compound  functional  remark  conduction band lineup (Ba0.5Sr0.5HfO3 measured from BiAl0.25Y0.75O3) [eV]
BiAl0.25Y0.75O3–Ba0.5Sr0.5HfO3 heterointerface grown on SrZr0.75Hf0.25O3(001)  an ML model of a dielectric-dependent hybrid + SOC  this method failed a lab check  1.31